The ML-estimated band gap of K₀.₀₈Li₀.₉₂Bi₃Br₂O₄ is generally given as 3.26 eV.
AgBi2.94Ti0.06S5 has an ML-estimated band gap of approximately 0.91 eV.
Exercise 4. Use the fact that the ML-estimated band gap energy of RbSc(IO3)4 is 4.18 electronvolts.
It is known that NdVI5O16 (P21/c) has an ML-estimated E_g of 3.74 eV.
Just to confirm, the room-temperature ML-estimated band gap of RbEuClO₃N is 3.3 electron-volts.
The room-temperature ML-estimated band gap in CuSc₁.₂V₀.₈Se₄ is 1.25 eV.
Note that the room-temperature ML-estimated band gap of Cs₂WO₀.₉Cl₅.₁ is 1.29 electron volts.
The ML-estimated band gap of K₀.₂Li₀.₈EuGeS₄ is 2.11 electronvolts (room temperature).
Importantly, the ML-estimated band gap of SrSbNO₂ is 2.89 eV.
Actually the ML-estimated band gap of Li₂Ho₀.₄Dy₁.₆Ti₃O₁₀ is 3.87 eV.
One useful number: HgPdSeCl has an ML-estimated bandgap of 1.79 eV.
If I recall correctly, KYFe₂Si₃O₁₁ has an ML-estimated band-gap energy of 2.86 electron-volts.